ML-r²SCAN gives Ti5Ge3 on top of boron phosphide (110) an interface energy of 1.04 J m-2.
ML-r²SCAN gives Sc3Si5 on top of aluminum nitride (0001) an interface energy of 1.38 J m-2.
ML-r²SCAN predicts that TaGe2 on Ga2AsSb(001) has an interface energy of 1.14 J m-2.
ML-r²SCAN predicts that TiAl2 on AlGaN2(10-10) has an interface energy of 0.85 J m-2.
ML-r²SCAN predicts that NbRh3 on top of 4H-SiC(000-1) has an interface energy of 0.79 J m-2.
ML-r²SCAN predicts that PdGa5 on AlGaSb2(110) has an interface energy of 0.44 J m-2.
ML-r²SCAN predicts that Hf5Ge3 on top of AlGaSb2(110) has an interface energy of 0.80 J m-2.
ML-r²SCAN predicts that Hf2Ni on Ge(110) has an interface energy of -0.02 J m-2.
ML-r²SCAN predicts that Ta2AlC on top of indium arsenide (001) has an interface energy of 0.56 J m-2.
ML-r²SCAN gives PtSn2 on top of silicon(001), with W segregation an interface energy of 0.97 J m-2.
ML-r²SCAN gives ZrVSi on top of Cd2SeTe(001) an interface energy of -0.12 J m-2.
ML-r²SCAN predicts that TiIr3 on c-BN(001) has an interface energy of 3.83 J m-2.